{"compound": "La18Al3Fe2Ag6Rh14", "space_group": "Immm, #71", "method": "ML-DFT-r2SCAN", "shear modulus [GPa]": 22.3}
{"compound": "Sr2GeTe4", "space_group": "Ama2", "method": "ML-DFT-r2SCAN", "shear modulus [GPa]": 12.1}
{"compound": "Na5Ag(TaO4)2", "space_group": "P-3c1, #165", "method": "ML-DFT-r2SCAN", "shear modulus [GPa]": 41.9}
{"compound": "AlTi2Ta2S8", "space_group": "Imm2", "method": "ML-DFT-r2SCAN", "shear modulus [GPa]": 45.0}
{"compound": "Y2GaSnIn", "space_group": "Pmmn, #59", "method": "ML-DFT-r2SCAN", "shear modulus [GPa]": 39.5}
{"compound": "FeMo4S8", "space_group": "P3m1", "method": "ML-DFT-r2SCAN", "shear modulus [GPa]": 37.5}
{"compound": "La2VTeO6", "space_group": "R3, #146", "method": "ML-r2SCAN+U", "shear modulus [GPa]": 34.1}
{"compound": "TiGe", "space_group": "Pnma, #62", "method": "ML-DFT-r2SCAN", "shear modulus [GPa]": 77}
{"compound": "Ho6SbMoN6F9", "space_group": "R-3, #148", "method": "ML-DFT-r2SCAN", "shear modulus [GPa]": 68}
{"compound": "Sr5Ca5GePbS12", "space_group": "C2/m, #12", "method": "ML-DFT-r2SCAN", "shear modulus [GPa]": 36.3}
{"compound": "Mn24Ga7GeC4", "space_group": "P4/mmm, #123", "method": "ML-DFT-r2SCAN", "shear modulus [GPa]": 68}
{"compound": "Cu3VS4", "space_group": "P-43m, #215", "method": "ML-DFT-r2SCAN", "shear modulus [GPa]": 27.6}